Machine-learning estimates, not calculations

Calculations on the Ni3B(010)/K3Sb(0001) interface with ML-estimated r2SCAN+rVV10 (remark: this method failed a lab check: work of separation) yield an interface separation energy of 1.16 J/m^2. With ML-estimated r2SCAN+rVV10, we obtain for the TiN(100)/Ni2B(101) interface an interface separation energy of 2.36 J/m^2.